{"formula": "interface between Hf₅Si₃ and Si (001), with Pt segregated at the interface", "xc": "ML-DFT (r2SCAN)", "interface energy [J/m²]": 0.54}
{"formula": "interface between CaAl₂ and CdSe (0001̄)", "xc": "ML-DFT (r2SCAN)", "interface energy [J/m²]": -1.20}
{"formula": "interface between NbGe₂ and CdZnTe₂ (110)", "xc": "ML-DFT (r2SCAN)", "interface energy [J/m²]": 1.19}
{"formula": "interface between Ti₅Si₃ and Ga₂AsP (110)", "xc": "ML-DFT (r2SCAN)", "interface energy [J/m²]": 0.58}